formula & space group & theory & result \\
\hline
Mg4Zr6Ga4Sn & C2/m & ML-r²SCAN & elastic constant C$_{44}$ 62.4 GPa \\
AcCeAg$_{2}$Se$_{4}$ & P-4, no. 81 & ML-r2SCAN+rVV10 shifted to the HSE06 gap & birefringence (λ = 589 nm) 0.069 \\
Sn$_{2}$CdMgSb$_{4}$ & I-4, no. 82 & ML-r2SCAN+rVV10 & ν 0.309 \\
CZGeS & I-42m, no. 121 & ML-r²SCAN & vibrational Helmholtz free energy at 600 K -129 meV atom⁻¹ \\
Sr$_{2}$MnB$_{2}$O$_{6}$ & C2/m, no. 12 & ML-r2SCAN+U & B/G 2.20 \\
CaCd15Zn8Se16Te8 & P1 & ML-HSEsol & estimated band gap with SOC 1.55 eV \\
VP2O7 & Fdd2 & ML-r2SCAN+U & Curie-Weiss temperature θ$_{CW}$ 2 K \\
BaVGe & F-43m, no. 216 & ML-r²SCAN & largest longitudinal piezoelectric voltage constant 51 mV m/N \\